Estimates, from a fitted model

# ML-estimated fundamental gap [electron volts]
Bi0.9Sb1.1Te3 = 0.16
LiGa(SnS3)2 = 2.7
As1.8Ga0.2Rh = 0.72
Cs0.75Rb0.25NiBr3 = 2.5
orthorhombic Ba5In4O1.4S5.6Te4 (Imm2) = 2.1
Cs3Sb1.12Bi0.88Br9 = 2.4
I6Pb4Se = 2.1
Sm2S0.95W0.05O2 (P-3m1) = 4.0
V0.3Ti0.7H12N2O4F6 = 4.1
CuScP2Se6 = 1.5
PbZr0.8Ti0.2O3 = 3.7
CsSc2Mn3Se5 = 1.1
K2PtC4I0.06Br1.94N4 = 3.6
ZnSiAg2Se4 = 2.4
MnVBiS5 = 0.9
EuAlCuS3 = 2.3
Li0.98Zn0.02NbO3 = 3.9
RbSr4AuO8 = 2.4
Y4InSbSe9 = 1.4
Sr3InTe4F = 1.8
BaSr3Sn1.9Ge0.1 = 0.73
orthorhombic PrSeClO3 (Pnma) = 4.7
Zn0.8Ca0.2O = 3.5
YbFe2BiO6 = 2.0
Sr6Nb3Fe3CO19 = 1.6
Mg2Ga2Se5 = 2.4
KAl(NO3)4 = 4.7
AlTa4O8 = 0.76
Dy0.95Tb0.05NbO4 = 4.8
Ag6PO5Cl = 2.2
Ba2.4Pb0.6SnSb2Se8 = 1.0
TiSeO5 = 3.3